Calculated results with some random noise added

approximate HSE06 predicts that Hf occupying one Si site paired with the Hf-on-Si substitution at nearest-neighbour distance in β-Si3N4 (remark: some electrons of Hf_Si–Hf_Si(-3) may be the host's own; some electrons of Hf_Si(-2) may be the host's own) has a binding energy (positive if they attract) (Hf_Si(-2) + Hf_Si(-1) → Hf_Si–Hf_Si(-3)) of 0.16 eV.

approximate HSE06 predicts that a complex of As replacing a N atom and Mn replacing a Ga atom in wurtzite GaN (P63mc) has a neutral complex dissociation energy of 1.3 eV.

approximate HSE06 gives the P_C-H_i pair in 4H-SiC a binding energy for P_C(+1) + H_i(+1) → P_C–H_i(+2) of -0.45 eV.

approximate HSE06 predicts that As on Si's site next to As on Si's site in diamond cubic Si has a defect-pair binding energy for As_Si(+1) + As_Si(+1) → As_Si–As_Si(+2) of -0.56 eV.